Pa2Pb4O9 (I4/m)
functional: ML-r²SCAN
predicted VBM–CBM gap: 2.6 eV

AgGaO<sub>2</sub> (Pna2<sub>1</sub>)
functional: ML-r²SCAN
predicted VBM–CBM gap: 0.6 eV